{"formula": "WRh3 contact to Ge(001)", "xc": "ML-r2SCAN with HSE06 band edges", "remark": "this method failed a lab check", "φBn [eV]": 0.6}
{"formula": "ZnSb2O6", "sg": "P42/mnm", "case": "(100) surface, from the bulk band edges", "xc": "ML-r2SCAN+U", "IP [eV]": 8.6}
{"formula": "amorphous Y59Mo22Si19", "xc": "ML-r2SCAN", "remark": "a learned potential made the glass", "dens. [g/cm3]": 5.2}
{"formula": "Ca2Ti7O16", "sg": "No. 148", "case": "for T = 300 K", "xc": "ML-r2SCAN", "isotopically pure lattice thermal conductivity [W m-1 K-1]": 2.9}